Machine-learning estimates, not calculations

beta-Si3N4, Cr interstitial and a single Li interstitial on neighbouring sites
functional: estimated HSE06
remark: shallow levels aren't counted
transition level above valence band (0/-1): 4.5 eV

ceria (CeO2), Ti on Ce's site next to interstitial Ni
functional: ML-estimated HSE06
remark: shallow levels aren't counted
location of ε(+2/+1) above the valence band edge: 2.2 eV